Learned estimates of DFT results for possibly hypothetical materials:

Q: What does ML-r2SCAN give for GaY2ZnTiN4 (space group R3m)?
A: The modulus of rigidity is 86 GPa.